Crystal  Space group  System  Theory  Remark  Result
a-Ge4Si23Te68S5 (at.%)  -  -  ML-r2SCAN with HSE06's shift  a learned potential made the glass; this method failed a lab check  estimated Tauc gap energy E_T 0.91 eV
hexagonal BaRbCl3F3  P6_3/mmc  -  ML-r2SCAN+U+rVV10  -  compression modulus 30.0 GPa
bilayer AgBiP2Se6  -  -  ML-r2SCAN+rVV10  this method failed a lab check  W_sep 0.262 J/m2
tetragonal lithium tetraiodozincate (Li2ZnI4)  I-4  (100) surface plane, from the bulk band edges  ML-r2SCAN+rVV10  -  VBM depth below vacuum 7.09 eV
elemental bismuth-II  -  dilute limit of Ag doping  ML-r2SCAN+rVV10  -  dissolution energy from the elemental solute 0.72 eV
monoclinic Zn2Y2O5  Pc  Zn–Y antisite pair, charge: 0  ML-r²SCAN  -  close anti-site pair energy 0.98 eV
amorphous Er0.6Ta0.4O1.9/InP interface  -  -  ML-r2SCAN with hybrid band edges  a learned potential made the glass; this method failed a lab check; 4f levels left out  conduction band discontinuity ΔE_c (positive if higher in Er0.6Ta0.4O1.9) 2.39 eV
CsSnSe3  P-1  (101) surface  ML-r2SCAN+rVV10  -  surface formation energy 0.24 J/m2
monoclinic In3Ag5Mg2  C2/m  -  ML-r²SCAN  -  plasma energy 6.40 eV
tetragonal Fe4CoS4  I4  -  ML-r²SCAN  -  formation enthalpy -0.41 eV atom⁻¹
monoclinic K3IF2  P2_1/m  -  ML-r2SCAN+rVV10  -  effective mass (holes) 2.84 m0
orthorhombic Hg5Ac2  Ibam  (011) surface plane  ML-r²SCAN  -  surface formation energy 0.64 J/m2
film of R-3m RbYS2(0001) on P6_3mc ZnO(11-20)  -  -  ML-r2SCAN+rVV10 with HSE06 band edges  -  valence band discontinuity ΔE_v (positive if higher in RbYS2) 2.44 eV
tetragonal Ga5TeSn  P4/mmm  -  ML-r²SCAN  -  formation enthalpy 0.12 eV atom⁻¹
monoclinic ZnCu4MnO8  Cm  (100) surface plane  ML-RPBE  -  H adsorption energy (RPBE) -1.68 eV
a-Ge24Si42Te34 (at.%)  -  -  ML-r2SCAN+rVV10  a learned potential made the glass  E-modulus 45.4 GPa